# Values estimated by a neural network for possibly hypothetical materials

At the ML-r2SCAN level, FePt3 (space group C2/m) shows a plasma frequency of 5.25 eV.